Within ML-DFT (r2SCAN), a (111)-oriented surface of RuCo₂Si [#136] is found to have an electron work function of 4.7 eV.

Within ML-DFT (r2SCAN), IrNb on an Al₂O₃ substrate, with 7 O/nm² at the interface (remark: a learned potential made the glass; this method failed a lab check) is found to have an effective workfunction Φ_eff of 4.9 eV.

Ge/Hg0.125Mg0.875S0.3125Se0.6875 on Si0.40625Ge0.59375(001) was studied in ML-HSE06 + SOC (remark: this method failed a lab check), where its conduction band offset ΔEc (positive if lower in Ge) equals -0.1 eV.

Within ML-r²SCAN+rVV10 with HSE06 band edges, Tl (0001) deposited on BaO-terminated BaSnO₃ (001) is found to have a Schottky barrier to the conduction band of -0.1 eV.

Within ML-evGW0, CaAl₂C₂ [#164] is found to have a predicted E_gap of 2.0 eV.

Ti₂V₃Co₉Si₁₀ [#66] was studied in ML-DFT (r2SCAN), where its predicted E_gap equals 0.0 eV.

Within ML-DFT (r2SCAN), Zn₂AlPN₄ [#82] is found to have a formation enthalpy of -0.8 eV per atom.

Within ML-HSE06 + SOC, the Al₀.₁₂₅Ga₀.₈₇₅As₀.₃₇₅Sb₀.₆₂₅–Al₀.₂₅Ga₀.₇₅As₀.₂₅Sb₀.₇₅ heterointerface, pseudomorphic on InP(001) (remark: this method failed a lab check) is found to have a conduction band offset ΔEc (positive if lower in Al₀.₁₂₅Ga₀.₈₇₅As₀.₃₇₅Sb₀.₆₂₅) of 0.2 eV.